Task: estimate the ML-DFT (r2SCAN) result for Sn₄Zr₉Th₃O₁₆F₂₄ in P1.
Answer: vibrational contribution to the free energy at 298 K 21 meV per atom